Estimated by a model fitted to DFT

tantalum diantimonide (10-1) (C2/m) on a carbon(0001) (P6<sub>3</sub>/mmc) substrate was studied in estimated r²SCAN+rVV10, where its work per unit area to separate the interface into two free surfaces equals 0.3 J/m².